Surrogate-model predictions

1. LaRh<sub>2</sub>(110)/YTaO<sub>4</sub>(001) interface: ML-predicted r²SCAN+rVV10 (remark: this method failed a lab check: work of separation) work of separation 1.49 J m⁻²
2. Bi(0001) on RhSi(001) (FeSi structure): ML-predicted r²SCAN+rVV10 (remark: this method has passed no lab check, and failed one on pairs that react) work of separation 0.97 J m⁻²
3. Co<sub>2</sub>AlSi<sub>2</sub>(0001)/K<sub>2</sub>PdCl<sub>4</sub>(100) interface: ML-predicted r²SCAN+rVV10 (remark: this method failed a lab check: work of separation) work of separation 0.28 J m⁻²
4. TaSb<sub>2</sub>(10-1)/Mo<sub>2</sub>C(101) interface: ML-predicted r²SCAN+rVV10 work of separation 2.28 J m⁻²
5. IrSi(011)/ThP(100) interface: ML-predicted r²SCAN+rVV10 work of separation 2.02 J m⁻²
6. β-W(111)/CoGa(111) interface: ML-predicted r²SCAN+rVV10 work of separation 6.46 J m⁻²
7. HfB<sub>2</sub>(11-20)/bcc W(110) interface: ML-predicted r²SCAN+rVV10 work of separation 5.03 J m⁻²
8. NiB(010)/NbP(001) interface: ML-predicted r²SCAN+rVV10 work of separation 3.9 J m⁻²